ML-r2SCAN meta-GGA gives orthorhombic Ti10Fe5Si2Pd3 (Pmn2_1, orthorhombic) an energy of the lowest-lying plasmon of 15.7 eV.
ML-r2SCAN meta-GGA gives orthorhombic Pd17Y2Sr5 (Cmm2, orthorhombic) an energy of the lowest-lying plasmon of 8.5 eV.